Surrogate-model predictions

[ML-predicted r2SCAN+rVV10] Pm-3n Nb3Pt(111) on P63/mmc PtSb(10-11): interfacial work of separation = 3.83 J m-2